Output of a DFT surrogate for known or invented materials.

Cs2ErInBr6 (R3m) was studied in ML-r²SCAN+rVV10, where its hole mass equals 1.02 m_e.

BaIn₂Se₄ (Fddd) was studied in ML-r²SCAN+rVV10, where its hole mass equals 1.11 m_e.

Within ML-HSE06 hybrid DFT, Sr₃MgPtO₆ (R-3c) is found to have a hole mass of 2.30 m_e.

Ba₅Ho₈Mn₄O₂₁ (C2/c) was studied in ML-r²SCAN+U, where its hole mass equals 20.6 m_e.

Within ML-r2SCAN meta-GGA, Ba2SrTe3 (Immm) is found to have a hole mass of 0.66 m_e.

Ca2PaAgPb3S8 (R-3) was studied in ML-r²SCAN+rVV10, where its hole mass equals 1.16 m_e.

Within ML-r2SCAN meta-GGA, Sr₄LaScSn₂O₁₂ (Cm) is found to have a hole mass of 3.17 m_e.

Within ML-r²SCAN+U, FeSeF₇ (C2) is found to have a hole mass of 5.0 m_e.

Within ML-r²SCAN+rVV10, Al2Ga2As3P (Pmn21) is found to have a hole mass of 0.46 m_e.

Mg2NiTa2O8 (C2/m) was studied in ML-r2SCAN meta-GGA, where its hole mass equals 4.7 m_e.

Mg₄Cr₂Cd₄Hg₂S₁₃ (P3m1) was studied in ML-r2SCAN meta-GGA, where its hole mass equals 2.00 m_e.

Within ML-r2SCAN meta-GGA, Mn₂AlCr₃S₈ (R-3m) is found to have a hole mass of 2.42 m_e.

Within ML-r²SCAN+rVV10, LaAgOSe (P1) is found to have a hole mass of 0.90 m_e.

Fr₃Am(PO₄)₂ (P-3m1) was studied in ML-r2SCAN meta-GGA, where its hole mass equals 18.9 m_e.

Within ML-r2SCAN meta-GGA, ZnSm2O4 (Pnma) is found to have a hole mass of 2.58 m_e.

Within ML-r²SCAN+rVV10, C₈H₉VO₉Th (P-1) is found to have a hole mass of 18.1 m_e.

Within ML-r²SCAN+rVV10, ordered ZnGaFeSbSe₃.₅S₁.₅ (Cmcm) is found to have a hole mass of 5.6 m_e.

Ti₃TeO₈ (R-3m) was studied in ML-r²SCAN+rVV10, where its hole mass equals 1.70 m_e.

Within ML-r2SCAN meta-GGA, LiTiSCl₃ (P-31m) is found to have a hole mass of 1.12 m_e.

Within ML-r²SCAN+rVV10, Hf₃H₄Br₂N₄O₄ (Cc) is found to have a hole mass of 3.4 m_e.

KAsF6 (Pcca) was studied in ML-r2SCAN meta-GGA, where its hole mass equals 17.7 m_e.

Within ML-r2SCAN meta-GGA, HoMo₂SbO₉ (P6₃/mmc) is found to have a hole mass of 9.8 m_e.

Within ML-r2SCAN meta-GGA, Cs₃Ti₂O₂Br₇ (Cmcm) is found to have a hole mass of 2.46 m_e.

Within ML-r²SCAN+rVV10, Tl2Sn2S3 (C2/c) is found to have a hole mass of 0.58 m_e.